- Zr3Ir on an AlP (001) substrate: ML-r2SCAN with HSE06 band edges (remark: this method failed a lab check) E_c − E_F at the interface 0.38 eV
- Mo3Ge on an O-terminated diamond (001) substrate: ML-r2SCAN with HSE06 band edges (remark: this method failed a lab check) E_c − E_F at the interface 3.19 eV
- Ag3Sn on a Si (110) substrate: ML-r2SCAN with HSE06 band edges (remark: this method failed a lab check) E_c − E_F at the interface 0.67 eV
- Sc3RuC4 on an In2AsP (110) substrate: ML-r2SCAN with HSE06 band edges (remark: this method failed a lab check) E_c − E_F at the interface -0.24 eV
- ScPt3 on a c-BN (110) substrate: ML-r2SCAN with HSE06 band edges (remark: this method failed a lab check) E_c − E_F at the interface 2.96 eV
- ScAs on a SiGe (110) substrate: ML-r2SCAN with HSE06 band edges (remark: this method failed a lab check) E_c − E_F at the interface 0.63 eV
- PdGe on a GaN (10-10) substrate: ML-r2SCAN with HSE06 band edges (remark: this method failed a lab check) E_c − E_F at the interface 1.18 eV
- YH2 on a ZnO (000-1) substrate: ML-r2SCAN with HSE06 band edges (remark: this method failed a lab check) E_c − E_F at the interface 0.09 eV
- Zr2Rh on N-terminated diamond(111): ML-r2SCAN with HSE06 band edges (remark: this method failed a lab check) E_c − E_F at the interface 2.52 eV
- La2Ni3 on β-Ga2O3(100): ML-r2SCAN with HSE06 band edges (remark: this method failed a lab check) E_c − E_F at the interface 0.04 eV
- LaPt5 on AlAs(001): ML-r2SCAN with HSE06 band edges (remark: this method failed a lab check) E_c − E_F at the interface 0.92 eV
- La4Rh3 on a 4H-SiC (0001) substrate: ML-r2SCAN with HSE06 band edges (remark: this method failed a lab check) E_c − E_F at the interface 1.11 eV